Values estimated by a neural network for materials that may not exist (not calculations)

- CsSn7Se9S2 (I-4m2): ML-r²SCAN spectral reflectance R(λ) at 633 nm 30 %
- Mg2SiSn2 (P-1): ML-r²SCAN DOS at EF 0.31 per eV per atom